Formula, Method, Unrelaxed work of separation [J/m²]
gold (100)–1L MoSSe (Se side down) interface, ML-r2SCAN+rVV10, 0.7
antimony (0001)–1L h-BN interface, ML-r2SCAN+rVV10, 0.2